| formula | space group | system | functional | remark | result |
|---|---|---|---|---|---|
| bismuth iridium selenide (BiIrSe₃) | Pnma, #62 | - | ML-DFT (r2SCAN) | - | electronic permittivity by r2SCAN 17.3 |
| Ba₃SiO₅ (tribarium silicate) | I4/mcm, #140 | F on the O site (F_O), under the most favorable growth conditions for the defect | ML-r²SCAN with HSE06 band edges | further charges may be stable | formation energy with Fermi level in mid gap -0.53 eV |
| barium bismuth zinc oxide (BaBi₂ZnO₅) | I4/mcm, #140 | Y on the Ba site (Y_Ba), under the most favorable growth conditions for the defect | ML-r²SCAN with HSE06 band edges | further charges may be stable | formation energy with Fermi level in mid gap 1.03 eV |
| BaS3 | P-421m | P on S's site | ML-hybrid DFT (HSE06) | further charges may be stable | transition level above valence band (0/-1) 1.11 eV |
| Sr₃O₂(SO₄) | I4₁/amd, #141 | - | ML-DFT (r2SCAN) | - | estimated band gap 3.17 eV |
| Sr3Cd2Sb2N4O8 | Pc | at 300 K | ML-DFT (r2SCAN) | - | isotopically pure lattice thermal conductivity 1.09 W/(m K) |
| Ag₅Na intermetallic | P6/mmm, #191 | (0001) facet | ML-DFT (r2SCAN) | - | work function 3.67 eV |
| amorphous Ge96Al4 oxide | - | - | ML-DFT (r2SCAN) | a learned potential made the glass | estimated gap with tail states 3.78 eV |
| praseodymium chromium niobium oxide (Pr₇CrNb₈O₃₂) | C2, #5 | - | ML-DFT (r2SCAN) | without LO-TO splitting | highest zone-center phonon frequency 827 cm-1 |
| LaGaO₃(010) (orthorhombic perovskite type)/Na(110) interface | - | - | ML-r²SCAN+rVV10 with HSE06 band edges | - | electron barrier 2.03 eV |
| Zr₂Co₂In intermetallic | P4/mbm, #127 | (201) facet | ML-DFT (r2SCAN) | - | adsorption energy of F by r2SCAN -2.20 eV |
| zirconium lead nitride (Zr₇PbN₆) | C2/m, #12 | - | ML-DFT (r2SCAN) | - | bulk modulus 197 GPa |
| HfMgMnSi4Se10 | Imma | (101) surface | an ML model of the study of adsorption in HSE06+D4 (starting from r²SCAN+rVV10's structures) | - | adsorption energy of CO by HSE06+D4 -0.73 eV |
| lanthanum scandium sulfide (La₃Sc₅S₁₂) | Ia3̄d, #230 | neutral S vacancy (V_S), S-rich | ML-DFT (r2SCAN) | - | formation energy 4.17 eV |
| K₂Se₃ (dipotassium triselenide) | Immm, #71 | (001) facet | ML-r²SCAN+rVV10 | - | surface energy 0.31 J/m2 |
| RaBi2O4 | C2/m | - | ML-DFT (r2SCAN) | - | shear modulus 15.0 GPa |
| Tl2TeI4 | I4/m | - | ML-hybrid DFT (HSE06) | - | estimated band gap 2.22 eV |
| interface of KNb₀.₅Sb₀.₅O₃ with KTaO₃ on a (001) PrScO₃ substrate | - | - | an ML model of a dielectric-dependent hybrid with spin–orbit coupling | this method failed a lab check | electron barrier from the first layer into the second -0.33 eV |
| lead thallium fluoride (PbTlF₇) | Imma, #74 | - | ML-DFT (r2SCAN) | - | electronic permittivity by r2SCAN 2.66 |
| Li₄MnSi₂S₇ | C2, #5 | - | ML-r²SCAN and PBEsol+U | - | static dielectric constant 7.6 |
| strontium copper silver phosphide (Sr₆Cu₃Ag₄P) | Pmm2, #25 | - | ML-r²SCAN+rVV10 | - | shear modulus 19.3 GPa |
| L12 ScRh₃(110)/cubic Rb₂S(111) Schottky contact | - | - | ML-r²SCAN+rVV10 with HSE06 band edges | this method failed a lab check | electron barrier 0.25 eV |
| Cu (copper) | - | La as a dilute alloying solute | ML-DFT (r2SCAN) | - | heat of solution from its element 2.32 eV |
| F-43m BeS(100) on Pmmm KAuO2(011) | - | - | ML-r²SCAN+rVV10 with HSE06 band edges | - | valence offset (film less substrate) 0.58 eV |
| calcium tungsten oxide (Ca₃W₂O₁₁) | C2/m, #12 | - | ML-hybrid DFT (HSE06) | - | electronic permittivity 3.11 |
| KIF₄ (potassium tetrafluoroiodate(III)) | I4/mcm, #140 | - | ML-DFT (r2SCAN) | - | estimated band gap 3.52 eV |
| Ti₃Mn₂Pd intermetallic | P4/mmm, #123 | - | ML-DFT (r2SCAN) | - | estimated band gap 0.00 eV |
| amorphous Ga₀.₈Sn₀.₂O₁.₆/4H-SiC stack | - | - | ML-r²SCAN with hybrid band edges | a learned potential made the glass; this method failed a lab check | electron barrier -1.49 eV |
| amorphous 63SiO₂-33SrO-4BaO (mol%) | - | - | ML-r²SCAN+rVV10 | a learned potential made the glass | Young's modulus 61 GPa |
| amorphous 83Ta₂O₅·12La₂O₃·5Nb₂O₅ | - | - | ML-r²SCAN with HSE06's shift | a learned potential made the glass; this method failed a lab check | estimated Tauc gap 4.63 eV |
| thorium zirconium gallium carbide (Th₂₄Zr₃Ga₃C₂₂) | Fd3̄m, #227 | - | ML-DFT (r2SCAN) | - | shear modulus 72 GPa |
| PrCuGa2 | Cmcm | (001) surface | ML-DFT (r2SCAN) | - | work function 3.84 eV |